Surrogate-model predictions

crystal  theory  remark  W_sep [J m⁻²]
Pm-3m YbIn(100) on Pm-3m TiTc(111)  ML-predicted r2SCAN+rVV10  -  3.3
Sn(110)/InTe(111) junction  ML-predicted r2SCAN+rVV10  -  0.8
Hf5Al3N(10-10)/Zr(0001) junction  ML-predicted r2SCAN+rVV10  -  3.4
I-42m V3S(101) on Cmcm SrSn(010)  ML-predicted r2SCAN+rVV10  -  1.3
P4/mbm Mo3B2(201) on Fm-3m Co2MnSn(110)  ML-predicted r2SCAN+rVV10  -  4.4
P63/mmc Ta2AlC(0001) on R-3m CaUO4(01-12)  ML-predicted r2SCAN+rVV10  this method failed a lab check: work of separation  3.2
TiN(100)/Bi(0001) junction  ML-predicted r2SCAN+rVV10  -  0.6
NbSe2(0001)/Te(10-10) junction  ML-predicted r2SCAN+rVV10  this method failed a lab check: work of separation  0.4
Fm-3m ScB12(110) on F-43m ZnS(110)  ML-predicted r2SCAN+rVV10  this method failed a lab check: work of separation  1.8
BaI2(001)/BeO(0001)A junction  ML-predicted r2SCAN+rVV10  -  0.5
I4/mcm TiSb2(101) on P-4m2 HgCdTe2(112) [zincblende (110)]  ML-predicted r2SCAN+rVV10  this method failed a lab check: work of separation  0.8
RbAlF4(001)/RhF3(01-12) junction  ML-predicted r2SCAN+rVV10  -  0.2
Pnma CuSbS2(100) on P41212 TeO2(100)  ML-predicted r2SCAN+rVV10  -  0.4
interface between Al3Sc(111) and RuSi(110)  ML-predicted r2SCAN+rVV10  this method has passed no lab check, and failed one on pairs that react  3
Fm-3m Au(111) on Cmcm ZrTe5(010)  ML-predicted r2SCAN+rVV10  -  0.7
WN(0001)/SiO2(001) (I-42d) junction  ML-predicted r2SCAN+rVV10  this method failed a lab check: work of separation  2.3